Estimated by a model fitted to DFT

At the ML-r²SCAN+rVV10 level, a TiAl3(101)/BiTi8O7(010) junction shows a work of separation of 2 J/m².
At the ML-r²SCAN+rVV10 level, Pm-3m FeNi3(100) on P4/mmm MnGa(001) shows a work of separation of 4.82 J/m².
At the ML-r²SCAN+rVV10 level, CuPd(110)/NiGe(210) (remark: this method has passed no lab check, and failed one on pairs that react) shows a work of separation of 2.96 J/m².
At the ML-r²SCAN+rVV10 level, a TiSi(210)/CoPt(001) junction shows a work of separation of 4.13 J/m².
At the ML-r²SCAN+rVV10 level, a BaMoO3(110)/LaSeF(10-12) junction (remark: this method failed a lab check: work of separation) shows a work of separation of 1.63 J/m².
At the ML-r²SCAN+rVV10 level, a Zr3Al3C5(0001)/MgTe(10-10) junction (remark: this method failed a lab check: work of separation) shows a work of separation of 0.93 J/m².
At the ML-r²SCAN+rVV10 level, a ZrC(100)/NbGa3(112) junction shows a work of separation of 2.1 J/m².
At the ML-r²SCAN+rVV10 level, an YF3(010)/KHgF3(110) junction shows a work of separation of 1.05 J/m².
According to ML-r²SCAN+rVV10, a Cu(100)/NbSe2(0001) junction has a work of separation of 1.62 J/m².
According to ML-r²SCAN+rVV10, P-3c1 Mg4Nb2O9(0001) on F-43m InAs(111)A has a work of separation of 0.8 J/m².
At the ML-r²SCAN+rVV10 level, P21/c BaO2H2(001) on I4/mcm CsN3(100) shows a work of separation of 0.51 J/m².
At the ML-r²SCAN+rVV10 level, a TiB(001)/AlB2(10-11) junction shows a work of separation of 3.77 J/m².